Surrogate-model predictions for real and hypothetical materials:

[ML-r2SCAN] amorphous SiO₂/HfO₂ stack with a layer of molybdenum oxide (remark: a learned potential made the glass; this method failed a lab check; the HfO2 is largely crystalline): V_t shift = -0.245 V
[ML-r2SCAN] amorphous SiO₂/HfO₂ with a dipole layer of Mo oxide (10.9×10¹⁴ cations/cm²) (remark: a learned potential made the glass; this method failed a lab check; the HfO2 is largely crystalline): V_t shift = -0.245 V
[ML-r2SCAN] SiO₂/HfO₂ (amorphous, oxide dipole layer with Lu/Nd = 75/25) (remark: a learned potential made the glass; this method failed a lab check; the HfO2 is largely crystalline): V_t shift = -0.326 V
[ML-r2SCAN] SiO₂/HfO₂ (amorphous, oxide dipole layer with Po/Tc = 75/25) (remark: a learned potential made the glass; this method failed a lab check; the HfO2 is largely crystalline): V_t shift = -0.753 V
[ML-r2SCAN] SiO₂/HfO₂ (amorphous, oxide dipole layer with Ca/La = 50/50) (remark: a learned potential made the glass; this method failed a lab check; the HfO2 is largely crystalline): V_t shift = -0.789 V
[ML-r2SCAN] SiO₂/HfO₂ (amorphous, oxide dipole layer with Ac/Ti = 50/50) (remark: a learned potential made the glass; this method failed a lab check; the HfO2 is largely crystalline): V_t shift = -0.376 V
[ML-r2SCAN] amorphous SiO2/HfO2 with an oxide layer of 75% Ra and 25% Ba (remark: a learned potential made the glass; this method failed a lab check; the HfO2 is largely crystalline): V_t shift = -1.224 V
[ML-r2SCAN] SiO₂/HfO₂ (amorphous, oxide dipole layer with V/Be = 75/25) (remark: a learned potential made the glass; this method failed a lab check; the HfO2 is largely crystalline): V_t shift = -0.088 V